# Approximate values from a learned model

Crystal  Space group  System  Functional  Result
VPt8 intermetallic  I4/mmm, no. 139  (001) slab  ML-PBEsol  surface formation energy 2.12 J/m2
ReHCl6  P-1  -  ML-r2SCAN+rVV10  E_f -0.77 eV atom⁻¹